Learned estimates of DFT results for materials that may not exist.

| Compound | Theory | Remark | Electron barrier [eV] |
|---|---|---|---|
| ReO₃–Si (111) interface | ML-r2SCAN with HSE06 band edges | this method failed a lab check | 0.55 |
| Ti₂Pd₃–H-terminated diamond (110) interface | ML-r2SCAN with HSE06 band edges | this method failed a lab check | 4.83 |
| RhSi–CdS (0001̄) interface | ML-r2SCAN with HSE06 band edges | this method failed a lab check | 0.43 |
| ErH₂–AlN (101̄0) interface | ML-r2SCAN with HSE06 band edges | this method failed a lab check; 4f levels left out | 2.21 |
| PdCu3 on ZnO(000-1) | ML-r2SCAN with HSE06 band edges | this method failed a lab check | 0.53 |
| YIr–diamond (001) interface | ML-r2SCAN with HSE06 band edges | this method failed a lab check | 4.46 |
| YRh₅–InP (110) interface | ML-r2SCAN with HSE06 band edges | this method failed a lab check | 0.29 |
| Ta2AlC on ZnO(0001) | ML-r2SCAN with HSE06 band edges | this method failed a lab check | -0.58 |